Neural-network predictions for known or invented materials (not calculations):

glassy Ni$_{60}$Zr$_{29}$B$_{11}$ (at.%)
functional: ML-r2SCAN
remark: a learned potential made the glass
formation energy: -0.34 eV/atom